# Predictions of a model fitted to DFT for possibly hypothetical materials

| formula | symmetry | functional | m_e* [m0] |
|---|---|---|---|
| C₁₀H₅Cl₄NS₂ | P2₁ | ML-r2SCAN+rVV10 | 5.8 |
| RuW2(P2O7)3 | P21/c | ML-r2SCAN | 8.7 |
| CdZrBr₆ | P3̄1c | ML-r2SCAN+rVV10 | 3.5 |
| CrPSeS₃ | C2/m | ML-HSE06 with spin-orbit coupling where it matters, over all directions | 0.85 |
| CsV₅S₈ | Cm | ML-r2SCAN | 3.5 |
| BaAc₂O₄ | Pnma | ML-r2SCAN+U | 0.65 |
| BePtBr₆ | P1 | ML-r2SCAN+rVV10 | 2.62 |
| MgNi₂(BO₃)₂ | R3 | ML-r2SCAN+U | 19.4 |
| ZnMnIrO₆ | P3̄1c | ML-r2SCAN+U | 3.0 |
| Mg₁₅ZnS₁₆ | Im3̄m | ML-HSE06+SOC | 0.37 |
| CsLaSnO3 | C2/m | ML-r2SCAN | 0.77 |
| C₂₂H₂₄P₄O₈ | P1̄ | ML-r2SCAN+rVV10 | 5.3 |
| Ba(BF₄)F | P2₁ | ML-r2SCAN | 0.61 |
| C₁₃H₈AgI₃N₂O₃S₂ | P1̄ | ML-r2SCAN+rVV10 | 5.2 |
| CuGaAlF₇ | P1̄ | ML-r2SCAN | 0.64 |
| Al21Tl3Te21S3I8 | P4/mmm | ML-r2SCAN+rVV10 | 0.68 |
| K₈Mn₄Ir₃W₉O₃₂ | P3m1 | ML-r2SCAN+U | 4.2 |
| HgOs₂O₆ | P3̄1m | ML-r2SCAN | 1.46 |
| BaGe2O5 | P-1 | ML-r2SCAN | 0.38 |
| CdSn₂F₆·6H₂O | P1̄ | ML-r2SCAN+rVV10 | 1.39 |
| Fr₂PbSnF₆ | P1 | ML-r2SCAN | 0.88 |
| Li₆MgU₂CdSn₄S₁₄ | P1̄ | ML-r2SCAN | 10.5 |
| C₄H₆ClLiS₂ | Pca2₁ | ML-r2SCAN+rVV10 | 3.6 |
| Ca₃CdON₂ | P4/mmm | ML-r2SCAN | 0.64 |